Machine-learning estimates, not calculations

{"compound": "hafnium digermanide (001)/Ag3Sn(001) stack", "method": "ML-predicted r2SCAN+rVV10", "interfacial work of separation [J/m^2]": 1.6}
{"compound": "I-42d AgGaSe2(101) on P63/mmc YCuO2(11-22)", "method": "ML-predicted r2SCAN+rVV10", "interfacial work of separation [J/m^2]": 1.4}
{"compound": "P-6m2 LiPd(10-11) on P6/mmm YCu5(10-10)", "method": "ML-predicted r2SCAN+rVV10", "interfacial work of separation [J/m^2]": 2.4}
{"compound": "copper(111)/V3B2(100) stack", "method": "ML-predicted r2SCAN+rVV10", "interfacial work of separation [J/m^2]": 4.1}
{"compound": "P63/mmc Ta2GaC(0001) on P6/mmm CoSn(10-10)", "method": "ML-predicted r2SCAN+rVV10", "interfacial work of separation [J/m^2]": 4.4}
{"compound": "tantalum arsenide (001)/hexagonal niobium nitride (10-10) stack", "method": "ML-predicted r2SCAN+rVV10", "interfacial work of separation [J/m^2]": 3.4}
{"compound": "rutile-type titanium dioxide (101)/tantalum(110) interface", "method": "ML-predicted r2SCAN+rVV10", "remark": "this method failed a lab check: a work of adhesion's change between two substrates", "interfacial work of separation [J/m^2]": 2.8}
{"compound": "C54-type titanium disilicide (001)/indium(101) interface", "method": "ML-predicted r2SCAN+rVV10", "remark": "this method has passed no lab check, and failed one on pairs that react", "interfacial work of separation [J/m^2]": 1.7}
{"compound": "BaO-terminated barium stannate (001)/rhenium(0001) interface", "method": "ML-predicted r2SCAN+rVV10", "remark": "this method failed a lab check: a work of adhesion's change between two substrates", "interfacial work of separation [J/m^2]": 0.9}
{"compound": "YIr2(100)/zinc germanium nitride (010) stack", "method": "ML-predicted r2SCAN+rVV10", "remark": "this method failed a lab check: work of separation", "interfacial work of separation [J/m^2]": 2.9}
{"compound": "zirconium dihydride (112)/zirconium(10-10) stack", "method": "ML-predicted r2SCAN+rVV10", "interfacial work of separation [J/m^2]": 3.5}
{"compound": "niobium disilicide (0001)/Zr5Al3C(0001) stack", "method": "ML-predicted r2SCAN+rVV10", "interfacial work of separation [J/m^2]": 3.6}